| compound | functional | remark | electron barrier from the first layer into the second [eV] |
|---|---|---|---|
| In0.375Al0.5Ga0.125P/Al0.0625Ga0.9375As0.875P0.125 heterojunction on a (001) GaAs substrate | ML-HSE06+SOC | this method failed a lab check | 0.01 |
| Al0.125Ga0.875N/Mg0.3125Cd0.25Zn0.4375O heterojunction on a (0001) GaN substrate | ML-HSE06+SOC | this method failed a lab check | -0.70 |
| GaSb/Zn0.9375Cd0.0625Te heterojunction on a (001) GaSb substrate | ML-HSE06+SOC | this method failed a lab check | 0.55 |
| In0.625Al0.375As/In0.5Al0.5As0.875P0.125 heterojunction on a (001) In0.6875Al0.3125P substrate | ML-HSE06+SOC | this method failed a lab check | 0.23 |
| In0.25Ga0.75As/Al0.6875Ga0.3125As heterojunction on a (110) GaAs substrate | ML-HSE06+SOC | this method failed a lab check | 0.45 |
| GaAs0.25Sb0.75/CdS on CdS(110) | ML-HSE06+SOC | this method failed a lab check | -0.60 |
| In0.25Ga0.75As/In0.5Ga0.5As on GaAs(001) | ML-HSE06+SOC | this method failed a lab check | -0.11 |
| In0.6875Ga0.3125As0.5625P0.4375/In0.6875Ga0.3125As0.6875P0.3125 heterojunction on a (001) In0.375Al0.625As substrate | ML-HSE06+SOC | this method failed a lab check | -0.07 |
| In0.0625Al0.9375P/Al0.5625Ga0.4375As on GaAs0.875P0.125(001) | ML-HSE06+SOC | this method failed a lab check | 0.58 |
| Ge/In0.125Ga0.875As heterojunction on a (001) Si0.125Ge0.875 substrate | ML-HSE06+SOC | this method failed a lab check | -0.16 |
| ZnSe/Zn0.75Mg0.25S0.1875Se0.8125 heterojunction on a (110) GaAs substrate | ML-HSE06+SOC | this method failed a lab check | 0.07 |
| MgSe0.875Te0.125/In0.8125Al0.1875As heterojunction on a (001) In0.75Al0.25As substrate | ML-HSE06+SOC | this method failed a lab check | -1.00 |